Estimated by a model fitted to DFT

1. zinc-blende GaAs (F-43m), single Cl atom replacing As as a nearest neighbour of the Sr-on-Ga substitution: ML-HSE06 binding energy (attraction positive) for Cl_As(0) + Sr_Ga(-1) → Cl_As–Sr_Ga(-1) 0.93 eV
2. Si2N2O (Cmc21), F interstitial in charge state +1, orthorhombic: estimated r2SCAN migration energy 1.35 eV
3. zinc-blende BAs, Zr interstitial in the 0 charge state: ML-r2SCAN kinetic barrier to long-range diffusion 1.99 eV
4. HfO2 (Pca21), F interstitial as a nearest neighbour of the B-on-Hf substitution: estimated HSE06 binding energy (positive if they attract) (B_Hf(0) + F_i(0) → B_Hf–F_i(0)) 1.61 eV
5. YOF, Fe on Y moving with a neighbouring V_Y carrying total charge -3, rhombohedral: surrogate HSE06 migration barrier 2.72 eV
6. wurtzite GaN, La at a site normally held by Ga next to Cd at a site normally held by Ga: surrogate HSE06 reaction energy gain for Cd_Ga(-1) + La_Ga(0) → Cd_Ga–La_Ga(-1) 0.03 eV
7. rutile SnO2, nearest-neighbor pair of P on the Sn site and C replacing an O atom: ML-HSE06 (remark: shallow levels aren't counted) location of ε(+7/+5) above the valence band edge 0.62 eV
8. B4 ZnO, P on O's site next to interstitial C: ML-estimated HSE06 binding energy with pair and constituents neutral 1.7 eV